crystalline MoV on top of amorphous ZrO2
functional: ML-r2SCAN meta-GGA
remark: a learned potential made the glass
work of separation W_sep without relaxation: 3.19 J/m2

crystalline Ti3NbN4 on top of amorphous SiO2
functional: ML-r2SCAN meta-GGA
remark: a learned potential made the glass
work of separation W_sep without relaxation: 0.77 J/m2